These calculated values have been blurred a little, so none is exact

ZnSe, Be_Zn-V_Zn pair, q = -2, zinc-blende / approximate r2SCAN / energy barrier for diffusion (excluding formation) (in all three dimensions) 2.07 eV
monoclinic HfO2 (space group P21/c), silicon replacing a hafnium atom paired with a Ta_Hf substitution / approximate HSE06 / binding energy with pair and constituents neutral 0.21 eV
quartz (SiO2) (space group P3221), Hf-on-Si substitution in the first coordination shell of the Sn_Si substitutional defect / approximate HSE06 / Fermi-level-dependent binding energy at the valence band's top 0 eV
Ta, Zr_Ta + V_Ta complex, bcc / approximate r2SCAN / hopping barrier for long-range diffusion (in all three dimensions) 1.24 eV